Estimates for ideal, clean interfaces

Compound & Functional & Remark & Work of separation W_sep [J m⁻²] \\
\hline
CaZrO3(001)–Os(0001) interface & ML-r2SCAN+rVV10 & this method failed a lab check: a work of adhesion's change between two substrates & 1.66 \\
C2/m NbTe2(20-1)/Im-3m Li(110) junction & ML-r2SCAN+rVV10 & - & 1.56 \\
P4/mmm FeNi(101) on Immm LiC(101) & ML-r2SCAN+rVV10 & this method failed a lab check: work of separation & 1.88 \\
P63/mcm Y5Si3(0001)/P-3m1 SrMg2Bi2(0001) junction & ML-r2SCAN+rVV10 & this method failed a lab check: work of separation & 2.16 \\
C2/m CuAl(001)/I4/mmm Rb2HgO2(001) junction & ML-r2SCAN+rVV10 & this method failed a lab check: work of separation & 0.43 \\
Fm-3m Al(100)/Pnnm CaCl2(100) junction & ML-r2SCAN+rVV10 & this method failed a lab check: work of separation & 0.22 \\
Fd-3m LaRh2(110)/I-42d ZnSnP2(100) junction & ML-r2SCAN+rVV10 & this method failed a lab check: work of separation & 2.52 \\
P4/mmm PdHg(110)/P3121 Te(10-10) junction & ML-r2SCAN+rVV10 & this method failed a lab check: work of separation & 1.01 \\
P-6m2 MoC(10-10)/Cmcm HfSi2(010) junction & ML-r2SCAN+rVV10 & - & 4.21 \\
P63/mmc Co(10-10)/Im-3m Cs(110) junction & ML-r2SCAN+rVV10 & - & 1.09 \\
I-42d MgGeAs2(001)/R-3m CuInO2(11-20) junction & ML-r2SCAN+rVV10 & - & 1.72 \\
Fm-3m Rh(111)/R-3 MgPdF6(01-12) junction & ML-r2SCAN+rVV10 & this method failed a lab check: work of separation & 2.23 \\
Cmcm ZrSi(001)/Pbcn W2C(010) junction & ML-r2SCAN+rVV10 & - & 4.34 \\
Fm-3m Ag(111)/P21/m Zn3Mo2O9(001) junction & ML-r2SCAN+rVV10 & this method failed a lab check: work of separation & 0.74 \\
I4/mcm Ir3Si(001)/Pm-3m Cu3Au(100) junction & ML-r2SCAN+rVV10 & - & 4.95 \\
Pa-3 ZnSe2(110)/P4mm BaTiO3(210) junction & ML-r2SCAN+rVV10 & - & 0.65 \\
Pm-3m ZrIr3(100)/Fd-3m MgCu2(100) junction & ML-r2SCAN+rVV10 & - & 3.94 \\
Pm-3m HoRh(110)/R-3m PdCoO2(01-12) junction & ML-r2SCAN+rVV10 & - & 3.12 \\
Pm-3n V3Sn(100)/Pm-3n Nb3Ge(110) junction & ML-r2SCAN+rVV10 & - & 4.33 \\
Fm-3m TbTe(100)/Fm-3m KCl(100) junction & ML-r2SCAN+rVV10 & this method failed a lab check: work of separation & 0.45 \\
P63/mmc Na3P(0001) on P-6m2 GaSe(0001) & ML-r2SCAN+rVV10 & - & 0.31 \\
I4/m Ga2Te5(100)/R-3m TlSbTe2(0001) junction & ML-r2SCAN+rVV10 & - & 0.34 \\
TaC(001)–Ni(111) interface & ML-r2SCAN+rVV10 & this method has passed no lab check, and failed one on pairs that react & 3.27 \\
Sr-terminated SrMoO3(001)–Rh(111) interface & ML-r2SCAN+rVV10 & this method has passed no lab check, and failed one on pairs that react & 1.59 \\